Estimates for ideal, clean interfaces

BeTe(110) covered by SrMg(110) was studied in ML-estimated r2SCAN+rVV10 (remark: this method failed a lab check: work of separation), where its work of interfacial separation equals 1.1 J m⁻².

RbTmS2(0001) covered by CuGaSe2(110) was studied in ML-estimated r2SCAN+rVV10, where its work of interfacial separation equals 0.2 J m⁻².

Cm ScAl3N4(010) [wurtzite (11-20)] on P63/mmc ScAl3C3(0001) was studied in ML-estimated r2SCAN+rVV10, where its work of interfacial separation equals 2.1 J m⁻².

W2C(010) covered by Ni3B(001) was studied in ML-estimated r2SCAN+rVV10, where its work of interfacial separation equals 5.1 J m⁻².

InAs(110) covered by Nb2B3(010) was studied in ML-estimated r2SCAN+rVV10 (remark: this method failed a lab check: work of separation), where its work of interfacial separation equals 2.6 J m⁻².

Cu3Au(110) covered by Ti2AlC(0001) was studied in ML-estimated r2SCAN+rVV10, where its work of interfacial separation equals 4 J m⁻².

Within ML-estimated r2SCAN+rVV10, Ti3SiC2(0001) covered by V5Si3(101) is found to have a work of interfacial separation of 4.3 J m⁻².

Within ML-estimated r2SCAN+rVV10, Li3Sb(110) covered by PrCuS2(001) is found to have a work of interfacial separation of 0.8 J m⁻².

RbO(011) covered by PtIn2(110) was studied in ML-estimated r2SCAN+rVV10 (remark: this method failed a lab check: work of separation), where its work of interfacial separation equals 0.5 J m⁻².

Within ML-estimated r2SCAN+rVV10, CuInSe2(103) covered by KAuO2(001) is found to have a work of interfacial separation of 0.4 J m⁻².

Within ML-estimated r2SCAN+rVV10, hexagonal MoS2(0001) covered by Ba2PCl(01-12) is found to have a work of interfacial separation of 0.4 J m⁻².

Zr9S2(001) covered by YB2(10-11) was studied in ML-estimated r2SCAN+rVV10, where its work of interfacial separation equals 2.9 J m⁻².